To the reader: each result here is what a machine-learned model estimates the named functional would give, not a calculation or measurement. Some random noise has been added.

Next is the Ir(001)/ReO3(110) (rhenium trioxide structure) boundary decorated with 5.1 atoms of O per square nanometre (remark: this method has passed no lab check, and failed one on pairs that react), where ML-predicted r2SCAN+rVV10 puts the relaxed separation work (lower of the values for leaving the impurity on the film or on the substrate) at about 1.91 J/m2.
Using ML-predicted r2SCAN, we find that the relaxed work of separation for an interface holding a sheet density of 4.9e14 Mg atoms per cm² between Bi(0001) and W-ended CuAl2-type W2B(001) (remark: not checked against measurements) is 1.5 J/m².
With exchange and correlation described by ML-predicted r2SCAN, the relaxed separation energy per unit area for an overlayer of Cu(111) on Ti-ended TiB2(0001) (aluminium diboride structure) with F at 2.8 atoms per nm² at the buried interface (remark: not checked against measurements) is 2.4 J/m².
[ML-predicted r2SCAN] The relaxed work of adhesion for the Tl(0001)/W2C(111) (ζ-Fe2N structure) stack with Si at a dose of 1.2e15 cm^-2 between the layers (remark: not checked against measurements) is 0.8 J/m2.
Note on Cd(0001) on FeSi-type RhSi(001) with N at a coverage of 1/4 ML where the two meet (remark: this method has passed no lab check, and failed one on pairs that react): relaxed work of separation (impurity left on the energetically preferred surface) with ML-predicted r2SCAN+rVV10 is 1.1 J/m2.
